Task: estimate the ML-HSE06 result for the (001) triclinic Ba₃Ti₂O₅F₄ surface (space group P1, No. 1) (from the bulk band edges).
Answer: electron affinity 1.99 eV